Machine-learning estimates, not calculations

When tetragonal Cu$_{2}$CdSnS$_{4}$ (001) covered by orthorhombic CoAsS (010) is calculated with surrogate r2SCAN+rVV10, the work of separation is 0.69 J m-2.